Output of a DFT surrogate for real and hypothetical materials (not first-principles results)

When a Bi$_{2}$Te$_{2}$Se (0001)/BaTi$_{2}$O$_{5}$ (001) junction is calculated with ML-r2SCAN+rVV10 with HSE06 band edges, the E$_{v}$(film) - E$_{v}$(substrate) is 0.54 eV.

We ran ML-r2SCAN+rVV10 with HSE06 band edges on a RbCaF$_{3}$ (100)/BaO$_{2}$ (110) junction, fit 2 and found that its E$_{v}$(film) - E$_{v}$(substrate) is -3.88 eV.

We ran ML-r2SCAN+rVV10 on MgSn6Ge7Te14 (R3) and found that its static ε$_{r}$ is 204.

We ran ML-r2SCAN with hybrid band edges on amorphous In0.6P0.4O2.2 on 4H-SiC (remark: a learned potential made the glass; this method failed a lab check) and found that its E$_{c}$(insulator) - E$_{c}$(semiconductor) is -0.52 eV.